crystal  space group  system  functional  remark  result
Cs2PtCl5F  I4mm  -  ML-r2SCAN+rVV10  -  estimated band gap 2.04 eV
solid solution of niobium in iridium at a temperature of 450 K  -  -  ML-DFT-r2SCAN  -  free energy of segregation to grain boundaries -0.36 eV
CaBiUO2  I4mm, tetragonal  (100) surface plane  ML-DFT-r2SCAN  -  work function 3.06 eV
LiSrFeCr2VO8  P-1, triclinic  (001) surface plane  ML-RPBE  -  adsorption energy of OH by RPBE -0.83 eV
amorphous aluminum barium silicon magnesium oxide (Al0.57Ba0.17Si0.14Mg0.12O1.425)  -  -  ML-r2SCAN+rVV10  a learned potential made the glass  density 3.45 g/cm³
CuZn2O3  P63/mmc, hexagonal  (10-13) surface plane  ML-DFT-r2SCAN  -  surface energy 1.12 J/m²
Ge(SO3)2  P21/c, monoclinic  -  ML-DFT-r2SCAN  -  static permittivity 6.8
Cs2Mg5Al3  I4/mmm, tetragonal  -  ML-DFT-r2SCAN  -  shear modulus 12.7 GPa
SAlSi  Pnma, orthorhombic  (201) surface plane  ML-BEEF-vdW, on RPBE's structures  -  adsorption energy of CO by BEEF-vdW -0.49 eV
AgGa2VO6  C2/c  -  ML-DFT-r2SCAN  -  mean electron mass 3.0 electron masses
Ir(111) on V2C(111) (ζ-Fe2N structure)  -  -  ML-r2SCAN+rVV10  this method failed a lab check  work of separation 4.52 J/m²
BaTiO3/Na0.5Ag0.5Nb0.25Sb0.75O3 on SrZrO3(001)  -  -  an ML model of a dielectric-dependent hybrid with spin–orbit coupling  this method failed a lab check  electron barrier from the first layer into the second -0.68 eV